ML-r²SCAN+rVV10 with HSE06 band edges predicts that V(110) on scheelite-structured CaMoO4(001) has an n-SBH of 0.6 eV.

ML-r²SCAN predicts that crystalline YTaC2 on amorphous ZrO2 (remark: a learned potential made the glass; this method failed a lab check) has an EWF of 4.1 eV.

ML-r²SCAN+rVV10 predicts that Ni3Se2(01-12) (R32) on SiC2N4(111) (Pn-3m) (remark: this method failed a lab check) has a work of interfacial separation of 0.7 J/m2.

ML-r²SCAN+rVV10 with HSE06 band edges predicts that Br on S's site in KGdS2 (R-3m) (in the growth that favours it most) (remark: further charges may be stable) has a formation energy ΔE_f with the Fermi level at the center of the bandgap of -0.5 eV.